# Learned estimates of DFT results for materials that may not exist (not calculations)

With ML-r2SCAN+U, we obtain for CaCrF5 (P212121) a bulk modulus of 45.1 GPa.